Estimates from a network trained on simulations for materials that may not exist (not calculations)

Calculations on amorphous SiO2/HfO2 with a mixed-oxide dipole layer (75% Ce, 25% Gd) with ML-r2SCAN (remark: a learned potential made the glass; this method failed a lab check; the HfO2 is largely crystalline) yield a threshold voltage shift of -0.478 V.
Calculations on (Mg,W)O_x-inserted amorphous SiO2/HfO2 at a cation dose of 3.6×10¹⁴ cm⁻² (50% Mg, 50% W) with ML-r2SCAN (remark: a learned potential made the glass; this method failed a lab check; the HfO2 is largely crystalline) yield a threshold voltage shift of -0.200 V.